# Machine-learning estimates for real and hypothetical materials (not calculations)

1. amorphous silica with a copper metal gate: ML-r2SCAN meta-GGA (remark: a learned potential made the glass; this method failed a lab check) effective work function 4.12 eV